Estimated by a model fitted to DFT

| compound | theory | remark | result |
|---|---|---|---|
| Cu(111) (Fm-3m)/Ni2B(101) (I4/mcm) interface | ML-r2SCAN+rVV10 | - | work per unit area to separate the interface into two free surfaces 3.64 J/m2 |
| Pm-3m VTc(100) on P63/mmc Ru(10-11) | ML-r2SCAN+rVV10 | - | work per unit area to separate the interface into two free surfaces 5.88 J/m2 |
| CaCd2P2(0001) (P-3m1)/MgSiN2(010) (Pna2_1) interface | ML-r2SCAN+rVV10 | - | work per unit area to separate the interface into two free surfaces 0.95 J/m2 |
| AgScO2(01-12) (R-3m)/YNiSb(100) (F-43m) interface | ML-r2SCAN+rVV10 | - | work per unit area to separate the interface into two free surfaces 1.52 J/m2 |
| Fm-3m Al(110) on F-43m BeTe(111)A | ML-r2SCAN+rVV10 | this method failed a lab check: work of separation | work per unit area to separate the interface into two free surfaces 0.73 J/m2 |
| ScSi(001) (Cmcm)/RbBr(100) (Fm-3m) interface | ML-r2SCAN+rVV10 | this method failed a lab check: work of separation | work per unit area to separate the interface into two free surfaces 0.49 J/m2 |
| P63/mmc TaS2(0001) on Pa-3 PdAs2(100) | ML-r2SCAN+rVV10 | - | work per unit area to separate the interface into two free surfaces 0.67 J/m2 |
| TmTl(111) (Pm-3m)/MgSe(100) (Fm-3m) interface | ML-r2SCAN+rVV10 | this method failed a lab check: work of separation | work per unit area to separate the interface into two free surfaces 0.99 J/m2 |
| CoAl(110) (Pm-3m)/MnIr(112) (P4/mmm) interface | ML-r2SCAN+rVV10 | - | work per unit area to separate the interface into two free surfaces 3.97 J/m2 |
| PbZrO3(001) (Pbam)/ScF3(100) (Pm-3m) interface | ML-r2SCAN+rVV10 | - | work per unit area to separate the interface into two free surfaces 1.22 J/m2 |
| Pnma PtSi(011) on Pnma IrSi(011) | ML-r2SCAN+rVV10 | - | work per unit area to separate the interface into two free surfaces 3.71 J/m2 |
| Li(100) (Im-3m)/Y5Ge3(10-10) (P6_3/mcm) interface | ML-r2SCAN+rVV10 | - | work per unit area to separate the interface into two free surfaces 1.48 J/m2 |
| Hf(0001) on AlPO4(10−12) (berlinite structure) | ML-r2SCAN+rVV10 | this method failed a lab check: a work of adhesion's change between two substrates | reversible work per unit area to separate the interface into two free surfaces 1.92 J/m2 |
| Ce(001) on PbO(001) (litharge structure) | ML-r2SCAN+rVV10 | this method failed a lab check: a work of adhesion's change between two substrates | reversible work per unit area to separate the interface into two free surfaces 0.69 J/m2 |
| Cu2ZnSnS4(001) (I-4)/CaO(100) (Fm-3m) interface | ML-r2SCAN+rVV10 | - | work per unit area to separate the interface into two free surfaces 0.95 J/m2 |
| B(10-11) (R-3m)/WSe2(0001) (P6_3/mmc) interface | ML-r2SCAN+rVV10 | - | work per unit area to separate the interface into two free surfaces 0.7 J/m2 |
| Pt(110) (Fm-3m)/CuInS2(101) (I-42d) interface | ML-r2SCAN+rVV10 | this method failed a lab check: work of separation | work per unit area to separate the interface into two free surfaces 2.25 J/m2 |
| ThNi2(0001) (P6/mmm)/Al2O3(0001) (R-3c) interface | ML-r2SCAN+rVV10 | this method failed a lab check: work of separation | work per unit area to separate the interface into two free surfaces 1.84 J/m2 |
| Fm-3m YH2(111) on P4/mmm MnPt(101) | ML-r2SCAN+rVV10 | - | work per unit area to separate the interface into two free surfaces 2.19 J/m2 |
| SrNb4O6(001) (P4/mmm)/Y3Ge4(001) (Cmcm) interface | ML-r2SCAN+rVV10 | - | work per unit area to separate the interface into two free surfaces 1.38 J/m2 |
| Ta6S(001) (C2/c)/RbCaF3(110) (Pm-3m) interface | ML-r2SCAN+rVV10 | this method failed a lab check: work of separation | work per unit area to separate the interface into two free surfaces 1.05 J/m2 |
| CoB(001) (Pnma)/MoB2(10-14) (R-3m) interface | ML-r2SCAN+rVV10 | - | work per unit area to separate the interface into two free surfaces 4.4 J/m2 |
| SiSe2(010) (Ibam)/AlAs(110) (F-43m) interface | ML-r2SCAN+rVV10 | - | work per unit area to separate the interface into two free surfaces 0.19 J/m2 |
| NbP(001) (I4_1md)/AlInP2(100) (P-4m2) [zincblende (110)] interface | ML-r2SCAN+rVV10 | this method failed a lab check: work of separation | work per unit area to separate the interface into two free surfaces 2.77 J/m2 |